Values estimated by a neural network for real and hypothetical materials (not calculations).

Crystal & Symmetry & System & Method & Result \\
\hline
(1-11) triclinic BaP10Si7 surface & P1, No. 1 & - & ML-r²SCAN & surface energy γ 0.82 J m-2 \\
monoclinic CaN6Y3Zr2 & C2/m, No. 12 & vacancy-mediated Ca self-diffusion, path: the easiest & ML-r²SCAN on a learned potential's paths & migration barrier 2.94 eV \\